Every entry in this file is a machine-learned estimate of what the listed functional would return, not a calculated or measured result. Some random noise has been added.

Entry for Sn occupying one Si site at the Si(001) face beneath a layer of Ti5Sn3 (remark: an idealized interface): estimated r2SCAN interface segregation energy (referenced to the dopant inside the semiconductor, negative if the best interface site attracts it) = about -0.87 eV.
Within the estimated r2SCAN approximation, the best-site segregation energy (interface minus semiconductor interior) for Te substituting for Si at the interface of Rh on SiGe(001) (remark: an idealized interface) takes the value -1.8 eV.
For one Pt atom in an interstitial position at the plane of contact between V3B2 and Si(111) (remark: an idealized interface), estimated r2SCAN gives the dopant segregation energy as -2.5 eV.
Property: solute segregation energy (energy with the dopant at its preferred interface site less that with it in the semiconductor); system: the NiSi2/Ge(110) heterointerface hosting substitutional Ga (remark: an idealized interface); estimated r2SCAN value: about -0.2 eV.
Based on estimated r2SCAN, the best-site segregation energy for one S atom in an interstitial position where Zr5Si3 (Mn5Si3 type) meets Ge(110) (remark: an idealized interface) is estimated at about -3.0 eV.
With estimated r2SCAN, the dopant segregation energy (positive if the dopant prefers the semiconductor interior to every interface site) for the B_Si substitutional defect where ScGa3 meets Si(110) (remark: an idealized interface) is about -1.4 eV.
Based on estimated r2SCAN, the segregation energy for one Al atom in place of a host Si atom sitting between the NbPt2 (relaxed from COD 1523673) film and the Si(111) surface (remark: an idealized interface) is estimated at -2.0 eV.
With the estimated r2SCAN functional, the segregation energy per atom (most stable interface position minus a position inside the semiconductor) for an extra Al atom between lattice sites sitting between the RhGe (MnP type) film and the SiGe(110) surface (remark: an idealized interface) works out to about -2.9 eV.
